Machine-learning estimates, not calculations

monoclinic ZrO2 (space group P21/c), Mn_Zr-Sr_Zr pair
functional: estimated HSE06
binding energy (positive if they attract) (Mn_Zr(-2) + Sr_Zr(-2) → Mn_Zr–Sr_Zr(-4)): -0.61 eV

wurtzite ZnO (space group P63mc), Mn atom at an interstitial site beside La in place of one Zn atom
functional: ML-predicted HSE06
complex binding energy for total charge +1: 0.13 eV

2H-MoS2, nearest-neighbour configuration of Zn at a site normally held by Mo and B at a site normally held by Mo
functional: estimated HSE06
complex binding energy for total charge -3: -0.05 eV

zinc-blende GaAs (space group F-43m), C interstitial paired with one H atom in an interstitial position at nearest-neighbour distance
functional: surrogate HSE06
binding energy (positive if they attract) (between neutral defects): 2.15 eV